| formula | space group | theory | hole mass [m_e] |
|---|---|---|---|
| monoclinic ZnB3O4(OH)3 | P2_1/c | ML-r²SCAN | 8 |
| monoclinic As15H12O4 | P2_1 | ML-r2SCAN+rVV10 | 4 |